ML-r2SCAN meta-GGA gives SrAu6Bi2 (Immm) a lowest plasma frequency ω$_p$ of 3.70 eV.